Machine-learning estimates, not calculations

| Compound | System | Method | Binding energy of the +1 complex [eV] |
|---|---|---|---|
| wurtzite GaN | Cl-on-N substitution in the first coordination shell of the Mn-on-Ga substitution | ML-estimated HSE06 | 1.49 |